{"compound": "SiO2/HfO2 (amorphous, dipole layer: Rb oxide)", "method": "ML-r²SCAN", "remark": "a learned potential made the glass; this method failed a lab check; the HfO2 is largely crystalline", "Vth shift [V]": -2.192}
{"compound": "amorphous SiO2/HfO2 with an oxide layer of V", "method": "ML-r²SCAN", "remark": "a learned potential made the glass; this method failed a lab check; the HfO2 is largely crystalline", "Vth shift [V]": -0.233}